# Properties predicted by machine learning for possibly hypothetical materials

cubic tantalum carbide (100) on top of cubic carbon(100) was studied in ML-r2SCAN+rVV10 with HSE06 band edges (remark: this method failed a lab check), where its p-type SBH equals 0.96 eV.

Within ML-r2SCAN, Zr2Ti2Cu [I4/mmm] is found to have an imaginary part of the interband dielectric function at 0.75 eV of 61.

Within ML-r2SCAN, MnPd2Te3 [C2/m] is found to have an average interband dielectric loss factor ε″ over the 800–2500 nm band of 36.2.

Sr2HoGaTe5 [Cmc21] was studied in ML-r2SCAN+rVV10 shifted to the HSE06 gap (remark: 4f levels left out), where its estimated absorption onset relative to the band gap equals 0.125 eV.

W3SiP4 [Pm] was studied in ML-r2SCAN, where its lowest plasmon frequency equals 22.8 eV.

W(BO3)2 [C2/m] was studied in ML-r2SCAN, where its estimated volume deformation potential of the band gap aV equals -0.70 eV.

Within ML-r2SCAN, ZrNi3Sb4 [R3] is found to have an average interband dielectric loss factor ε″ over the 800–2500 nm band of 39.1.

Within ML-r2SCAN+U, Ba2CaSi2O6 [R-3m] is found to have a phonon contribution to the Helmholtz free energy (T = 100 K) of 66.0 meV atom⁻¹.

Within ML-r2SCAN with HSE06 band edges, F on O's site in Sn7GeO16 [Immm] (in the growth that favours it most) (remark: further charges may be stable) is found to have a formation energy at the VBM for charge state 0 of 0.37 eV.

Within ML-r2SCAN, YIr2Sn2 [I4/m] is found to have a minimum principal-axis bare plasma energy ħω_p,min of 2.89 eV.

Pt8ZnSn2 [C2/m] was studied in ML-r2SCAN, where its LSPR quality factor −ε′/ε″ (λ = 633 nm) equals 0.28.

Within ML-r2SCAN, Ta2Zn4Pd3Au [I4mm] is found to have a mean acoustic wave velocity of 2.42 km/s.

Na5Ag10Mo3P3O12 [Pbcm] was studied in ML-r2SCAN, where its phonon contribution to the Helmholtz free energy (T = 100 K) equals 46.6 meV atom⁻¹.

Within ML-r2SCAN, SrZnSiAg6 [P321] is found to have an average volume per atom of 19.7 Å³ per atom.

Within ML-r2SCAN + SOC, RbLi6PO6 [R-3m] is found to have a k-linear spin-splitting coefficient of the valence band of 0.0000 eV Å.

Within ML-r2SCAN+U, CaFe2O3 [P-3m1] is found to have an estimated minimum direct energy gap of 2.30 eV.